Surrogate-model predictions

When a complex of a N-on-S substitution and a Zn-on-W substitution in 2H-WS$_2$ is calculated with estimated HSE06 hybrid DFT (remark: shallow levels aren't counted), the transition level above valence band (-2/-3) is 1.25 eV.

When O-vacancy-assisted migration of O-site P in polar orthorhombic HfO$_2$ (#29) (q=+1) is calculated with estimated r2SCAN meta-GGA, the migration barrier is 1.68 eV.

When Ga$_{i}$ diffusion in Te1 Zn1 (q=+3) is calculated with surrogate r2SCAN meta-GGA, the migration barrier is 0.97 eV.

We ran ML-estimated HSE06 hybrid DFT on a complex of a N-on-O substitution and a Ta-on-Al substitution in theta-Al$_2$O$_3$ (remark: shallow levels aren't counted) and found that its transition level above valence band (+1/0) is 4.91 eV.

When a complex of a Sb-on-W substitution and a W vacancy defect in 2H-WSe$_2$ is calculated with estimated HSE06 hybrid DFT (remark: shallow levels aren't counted), the transition level above valence band (0/-1) is 0.24 eV.

When a complex of a P-on-Si substitution and a Zn-on-Si substitution in α-quartz SiO$_2$ (#154) is calculated with surrogate HSE06 hybrid DFT, the binding energy (positive if they attract) (P_Si(+1) + Zn_Si(-2) → P_Si–Zn_Si(-1)) is 2.47 eV.

When Ti-vacancy-assisted migration of Ti-site Ca in anatase TiO$_2$ (#141) (q=-6) is calculated with estimated r2SCAN meta-GGA, the migration barrier is 2.16 eV.

When a complex of an In-on-Ge substitution and a Sb-on-Ge substitution in rutile GeO$_2$ (#136) is calculated with ML-estimated HSE06 hybrid DFT (remark: shallow levels aren't counted), the transition level above valence band (+1/0) is 0.04 eV.

When Ga on Sn's site next to Li on Sn's site in rutile SnO2 (P42/mnm) is calculated with estimated HSE06 hybrid DFT, the binding energy (positive if they attract) (Fermi level at the valence band's top) is 0.83 eV.

When Sb on Ga's site next to Sn on Ga's site in InGaZnO4 (P2/m) (an ordered alloy) is calculated with surrogate HSE06 hybrid DFT, the binding energy (positive if they attract) (Sb_Ga(+2) + Sn_Ga(+1) → Sb_Ga–Sn_Ga(+3)) is -0.72 eV.

We ran ML-estimated HSE06 hybrid DFT on Ti on O's site next to Zr on Ti's site in tetragonal SrTiO3 (I4/mcm) (remark: shallow levels aren't counted) and found that its transition level above valence band (+6/+4) is 2 eV.

We ran ML-r2SCAN meta-GGA on interstitial vanadium diffusion in diamond-cubic C (#227) (q=-1) and found that its migration barrier is 3.01 eV.

When a complex of a Fe-on-C substitution and a C vacancy defect in 4H-SiC is calculated with ML-estimated HSE06 hybrid DFT, the binding energy (positive if they attract) (Fe_C(-1) + v_C(0) → Fe_C–v_C(-1)) is 2.46 eV.

When Be on Ga's site next to interstitial Co in wurtzite GaN (P63mc) is calculated with estimated HSE06 hybrid DFT, the binding energy (positive if they attract) (Be_Ga(0) + Co_i(+2) → Be_Ga–Co_i(+2)) is 2.09 eV.

When W-vacancy-assisted migration of W-site P in W is calculated with ML-predicted r2SCAN meta-GGA, the migration barrier is 1.93 eV.

When a complex of a Be-on-Al substitution and a Ta-on-Al substitution in Al1 N1 is calculated with ML-HSE06 hybrid DFT (remark: shallow levels aren't counted), the transition level above valence band (+1/0) is 4.08 eV.